Read every value below as a machine-learned estimate of what the stated method would give, not as a calculation or measurement. Some random noise has been added.

Here the relaxed separation work (lower of the values for leaving the impurity on the film or on the substrate) for a film of Cr(110) on niobium monoxide-type NbO(110) with a sheet density of 1.2e15 C atoms per cm² at the interface (remark: this method has passed no lab check, and failed one on pairs that react) is given by ML-predicted r2SCAN+rVV10 as 2.3 J/m2.
Note on one Fe atom in an interstitial position immediately neighbouring interstitial Ni in silicon (remark: all defects neutral): defect-pair binding energy with ML-predicted HSE06 is 1.32 eV.
Note on the Be(0001)/B-ended NbB2(0001) (aluminium diboride structure) boundary decorated with 1.0e15 atoms/cm² of N (remark: this method has passed no lab check, and failed one on pairs that react): work of separation with ML-predicted r2SCAN+rVV10 is about 0.4 J/m².
The entry for Cr(110) on TaN-ended ε-TaN-type TaN(11-21) with 5.7 P atoms per square nanometre where the two meet (remark: not checked against measurements) records the ML-predicted r2SCAN interfacial work of separation as about 2.1 J/m².
For the NiP/Si(110) heterointerface hosting an interstitial Ru atom (remark: an idealized interface), the segregation energy (final minus initial energy as the dopant leaves the semiconductor interior for the best interface site) expected from ML-predicted r2SCAN is -1.8 eV.
